# Machine-learning estimates

With ML-DFT-r2SCAN, we obtain for Cu2Zn39Ti4Ba9 [Immm] (remark: without LO-TO splitting) a highest zone-center phonon frequency of 248 cm⁻¹.

Calculations on PTe2O7 [Pca21] with ML-r2SCAN0 yield a formation energy of -1.45 eV per atom.

With ML-r2SCAN and r2SCAN+rVV10, we obtain for Nb2Cs5S4Cl9 [Immm] an electronic permittivity of 3.29.

With ML-r2SCAN with hybrid band edges, we obtain for the 1L MoSe2/Si0.6Dy0.4O1.54N0.17 interface (remark: a learned potential made the glass; this method failed a lab check; 4f levels left out) an electron barrier of 2.41 eV.

With ML-DFT-r2SCAN, we obtain for Al2Pt4Ni3 [C2/m] a plasma frequency of 4.23 eV.

With ML-DFT-r2SCAN, we obtain for (Ga,Sc)O_x-inserted amorphous SiO2/HfO2 (inserted cations: 50% Ga, 50% Sc) (remark: a learned potential made the glass; this method failed a lab check; the HfO2 is largely crystalline) a threshold shift of -0.034 V.

With ML-DFT-HSE06, we obtain for amorphous Si38Al35Sc27 oxynitride with 21% N (remark: a learned potential made the glass) a predicted gap with tail states of 4.39 eV.

Calculations on crystalline Ti3Au on amorphous ZrO2 with ML-DFT-r2SCAN (remark: a learned potential made the glass) yield a unrelaxed work of separation of 4.29 J/m².